{"compound": "SrCl2", "space_group": "R-3m", "system": "at 300 K", "method": "ML-r²SCAN+rVV10", "k_L (no isotope scattering) [W/m·K]": 2.70}
{"compound": "orthorhombic Tc7SrGe2O19", "space_group": "Pnma", "system": "at 300 K", "method": "ML-r²SCAN+U", "k_L (no isotope scattering) [W/m·K]": 4.9}
{"compound": "orthorhombic AlGd2SbO7", "space_group": "Imma", "system": "at 300 K", "method": "ML-DFT-r2SCAN", "k_L (no isotope scattering) [W/m·K]": 3.5}
{"compound": "orthorhombic Fe2Sr5O8", "space_group": "Immm", "system": "temperature: 300", "method": "ML-DFT-r2SCAN", "directionally averaged lattice thermal conductivity κ_l at room temperature for a monoisotopic composition (Peierls–Boltzmann equation, r2SCAN) [W/m·K]": 3.4}
{"compound": "rhombohedral Al2Mg3Se6", "space_group": "R3", "system": "at 300 K", "method": "ML-r²SCAN+rVV10", "k_L (no isotope scattering) [W/m·K]": 4.9}
{"compound": "monoclinic CsC4O2N2H3S", "space_group": "C2/m", "system": "at 300 K", "method": "ML-DFT-r2SCAN", "k_L (no isotope scattering) [W/m·K]": 0.90}
{"compound": "tetragonal Be4ZnSe5", "space_group": "I-4", "system": "temperature: 300", "method": "ML-r²SCAN+rVV10", "directionally averaged lattice thermal conductivity κ_l at room temperature for a monoisotopic composition (Peierls–Boltzmann equation, r2SCAN) [W/m·K]": 33}
{"compound": "monoclinic CaB2S8", "space_group": "C2/c", "system": "temperature: 300", "method": "ML-DFT-r2SCAN", "directionally averaged lattice thermal conductivity κ_l at room temperature for a monoisotopic composition (Peierls–Boltzmann equation, r2SCAN) [W/m·K]": 1.57}
{"compound": "tetragonal GaLiO2", "space_group": "I-42d", "method": "ML-DFT-r2SCAN", "directionally averaged lattice thermal conductivity κ_l at room temperature for a monoisotopic composition (Peierls–Boltzmann equation, r2SCAN) [W/m·K]": 26.6}
{"compound": "trigonal Sn2SiS4", "space_group": "P-3", "method": "ML-DFT-r2SCAN", "directionally averaged lattice thermal conductivity κ_l at room temperature for a monoisotopic composition (Peierls–Boltzmann equation, r2SCAN) [W/m·K]": 0.89}
{"compound": "orthorhombic Sn2CaO5", "space_group": "Cmcm", "method": "ML-DFT-r2SCAN", "directionally averaged lattice thermal conductivity κ_l at room temperature for a monoisotopic composition (Peierls–Boltzmann equation, r2SCAN) [W/m·K]": 5.2}
{"compound": "monoclinic ZnY4S7", "space_group": "Cm", "system": "at 300 K", "method": "ML-DFT-r2SCAN", "k_L (no isotope scattering) [W/m·K]": 1.14}
{"compound": "trigonal Mg2YKSe4", "space_group": "P-3m1", "method": "ML-r²SCAN+rVV10", "directionally averaged lattice thermal conductivity κ_l at room temperature for a monoisotopic composition (Peierls–Boltzmann equation, r2SCAN) [W/m·K]": 6.2}
{"compound": "orthorhombic ScAgBaSe3", "space_group": "Cmcm", "system": "at 300 K", "method": "ML-r²SCAN+rVV10", "k_L (no isotope scattering) [W/m·K]": 1.57}
{"compound": "CaSrMgS3", "space_group": "Pnma", "system": "at 300 K", "method": "ML-r²SCAN+rVV10", "k_L (no isotope scattering) [W/m·K]": 2.59}
{"compound": "monoclinic HfSr3Ba3O8", "space_group": "P2/c", "method": "ML-DFT-r2SCAN", "directionally averaged lattice thermal conductivity κ_l at room temperature for a monoisotopic composition (Peierls–Boltzmann equation, r2SCAN) [W/m·K]": 2.42}